Estimates, from a fitted model

# ML-estimated volume per atom [Å³]
Co6Ca6N is 21.6
Na3Y3Tm4O12 is 13.88
Rb0.97Cs0.03BrF6 is 16.39
FeGeP3O11 is 12.17
Y2SiI2 is 32.4
V3Te2AgO12 is 13.28
KPd2 is 20.0
PrFeP2 is 18.13